The numbers that follow are not calculations or measurements: all are machine-learned estimates of what the specified method would give. Some random noise has been added.

Q: What is the estimated HSE06 binding energy (cost of moving the two defects far apart, all species neutral) for P at a site normally held by Ge in the first coordination shell of a single Sr atom replacing Ge in SiGe (F-43m)? A: about 1.3 eV.
Q: What is the estimated HSE06 pair dissociation energy (energy needed to split the neutral pair into isolated neutral defects) for the Cr interstitial with Cu at a site normally held by Si as its nearest neighbour in Si? A: 2.31 eV.
As for the Mo_i defect and Te occupying one O site side by side in SnO2, the binding energy (separated minus paired, all defects neutral) with estimated HSE06 comes out at about 0.1 eV.
Result for an interface holding B at a dose of 1.2e15 cm^-2 between Zn(0001) and W-ended WC(0001) (tungsten carbide structure) (remark: not checked against measurements), estimated r2SCAN level, relaxed film-substrate work of separation: about 1.3 J/m².
